Please note that all values here are machine-learned estimates of the indicated method's results, not actual calculations or measurements. Some random noise has been added.

In ML-estimated HSE06, the E_bind (neutral defects, > 0 is attractive) associated with an interstitial iron atom complexed with an interstitial nitrogen atom in Ge (germanium) is 2.3 eV.
The Eb for neutral defects (> 0 is attractive) that ML-estimated HSE06 assigns to a pair made of beryllium at the germanium position and vanadium at the germanium position in zinc-blende SiGe (ordered alloy structure) is 1.26 eV.
Result for B_Ge–Au_Si in zinc-blende SiGe (compositionally ordered alloy), ML-estimated HSE06 level, pairing energy (positive if bound) for neutral defects: 0.5 eV.
Q: What is the ML-estimated HSE06 E_bind (energy released on pairing) for neutral pair from neutral constituents for the (Ag_i–Na_Ge) defect complex in diamond-cubic Ge (Fd-3m, #227)? A: 3.2 eV.
For Y on Ge's site next to interstitial Ru in diamond-cubic Ge (Fd-3m), the ML-estimated HSE06 pairing energy (> 0 is attractive) for neutral defects is 2.39 eV.
Using ML-estimated HSE06, we find that the Eb for neutral defects (positive if bound) for the Se_Ge–Zr_i complex in zincblende Si0.5Ge0.5 (F-43m, cubic, an ordered alloy) is 1.1 eV.
Applied to an antimony-on-silicon substitution neighboring a nitrogen-on-silicon substitution (Sb(Si)–N(Si)) in zinc-blende SiGe (ordered alloy), ML-estimated HSE06 gives the binding energy (positive if they attract) (between neutral defects) as about 1.1 eV.
